Rough figures, taken from calculations and perturbed at random

We ran approximate HSE06 on the F–F complex (FO–FO) in θ-alumina (C2/m) and found that its complex binding energy (Fermi energy at the conduction band edge, positive means attraction) is 0.35 eV.
When the Co–Ge complex (Co_i–Ge_Si) in silicon-I is calculated with approximate HSE06 (remark: at or just beyond a band edge in HSE06), the (0/+) donor level above the valence band is 1.05 eV.
We ran approximate HSE06 on the vacancy–As complex (VGa–AsN) in wurtzite gallium nitride (remark: As_N–v_Ga can rearrange into a lower defect) and found that its complex binding energy (As_N^0 + Va_Ga^- → (As_N-Va_Ga)^-, positive means attraction) is 3.23 eV.
We ran approximate r²SCAN on Pt_i diffusion in 3C-silicon carbide (F-43m) (net charge 0) and found that its energy barrier for three-dimensional migration is 2.07 eV.
We ran approximate HSE06 on the O–Be complex (OC–BeC) in C (carbon) (Fd-3m) and found that its complex binding energy (neutral defects, positive means attraction) is 6.05 eV.
When the vacancy–Ti complex (VO–TiIn) in bixbyite indium oxide (Ia-3) is calculated with approximate HSE06, the complex binding energy (neutral defects, positive means attraction) is -0.47 eV.
When the vacancy–Ge complex (VO–GeGa) in beta-gallium oxide is calculated with approximate HSE06 (remark: at or just beyond a band edge in HSE06), the (-/+) transition level above the valence band is 4.6 eV.
When the Ti–Mg complex (TiHf–MgHf) in monoclinic hafnium oxide is calculated with approximate HSE06, the (2-/0) transition level above the valence band is 1.27 eV.